# Output of a DFT surrogate (not first-principles results)

Formula; Space group; Functional; Remark; Highest phonon wavenumber at q = 0 (without LO–TO splitting) [cm-1]
KY(SO4)2; P21/m; ML-r2SCAN; without LO-TO splitting; 1279